Within ML-r²SCAN+rVV10, TlAgBiCl6 (C2, No. 5) is found to have an effective mass of holes of 3.6 m_e.

Zn3PBr2Cl (Pm, No. 6) was studied in ML-HSEsol, where its formation enthalpy equals -0.83 eV/atom.

A neutral v_Ga center in SrGa2S4 (Ama2, No. 40) (at the Ga-rich extreme) was studied in ML-r²SCAN+rVV10, where its formation enthalpy equals 4.81 eV.

CaNb2O6 (Pm-3, No. 200) was studied in ML-DFT-HSE06, where its estimated bandgap equals 3.21 eV.

Ti4Cr3Ni3Ru2Pt3 (I-42d, No. 122) was studied in ML-DFT-r2SCAN, where its formation enthalpy equals -0.51 eV/atom.

Within ML-r²SCAN+rVV10, HgAsP4Pt12 (C2/m, No. 12) is found to have a modulus of rigidity of 47.4 GPa.

Ag3Ge2 (C2/m, No. 12) was studied in ML-DFT-r2SCAN, where its B0 equals 81 GPa.

Within ML-DFT-r2SCAN, Al3O3P (P3m1, No. 156) (at a temperature of 300 K) is found to have a lattice thermal conductivity without isotope scattering of 25.7 W/(m·K).

Rb2NaSbTe3 (P213) was studied in ML-DFT-PBEsol, where its formation enthalpy equals -0.72 eV/atom.

Within ML-DFT-r2SCAN, a neutral v_O center in Zn5O4 (Pc, No. 7) (at the O-rich extreme) is found to have a formation enthalpy of 3.55 eV.

Nb2CS2/monolayer WSSe (S side down) was studied in ML-r²SCAN+rVV10, where its unrelaxed work of separation W_sep equals 0.34 J/m^2.

amorphous Hf0.85Sc0.15O0.94N0.65 was studied in ML-r²SCAN+rVV10 (remark: a learned potential made the glass), where its energy of formation from the elements equals -2.89 eV/atom.